## Fm-3m Ag(111) on R-3 In6WO12(11-20)
ML-r2SCAN+rVV10 with HSE06 band edges results
remark: this method failed a lab check
electron barrier: 1.08 eV

## FeB4 on F-terminated diamond(001)
ML-r2SCAN meta-GGA results
interface energy: -1.86 J/m²

## ordered Na0.5Li0.5SbS2 (C2)
ML-r2SCAN meta-GGA results
remark: without LO-TO splitting
highest zone-center phonon: 334 cm-1

## P-3m1 silver subfluoride (10-10)/R3m indium monoselenide (0001) Schottky contact
ML-r2SCAN+rVV10 with HSE06 band edges results
remark: this method failed a lab check
electron barrier: -0.15 eV

## CrSr3KO6 (R-3c)
ML-r2SCAN meta-GGA results
hole mass: 5.7 m_e

## WSnCaO6 (P312), (2-1-14) surface plane
ML-r2SCAN meta-GGA results
ionization potential: 7.28 eV

## Pt2Cu3BrCl7 (P21/c)
ML-r2SCAN+rVV10 results
electron effective mass: 3.4 m_e

## YTi2Rh3 (P4/mmm), (001) surface
ML-r2SCAN meta-GGA results
surface energy: 1.54 J/m2

## Sc6Fe2IrRu2SeO18 (I-4)
ML-HSE06 hybrid DFT results
predicted band gap: 1.38 eV

## Pb2Nb4Ti4Ta3C9 (P4/mmm)
ML-r2SCAN meta-GGA results
predicted band gap: 0.00 eV

## Se0.79Ge0.15Sb0.06 glass
an ML model of a learned potential results
density: 4.20 g/cm³

## SnGe2Se6 (C2/c)
ML-r2SCAN+rVV10 results
shear modulus: 12.8 GPa

## Sc2CdIn4Te8 (P-421m)
ML-r2SCAN+rVV10 results
bulk modulus: 33.3 GPa

## Li2U2ClO6F (I-4), at 300 K
ML-r2SCAN+U results
isotopically pure lattice thermal conductivity: 2.22 W/(m K)

## ZrPt3Ge (P4mm)
ML-r2SCAN+rVV10 results
shear modulus: 75 GPa

## EuCrWO6 (P-31c)
ML-HSE06 hybrid DFT results
electronic permittivity: 4.91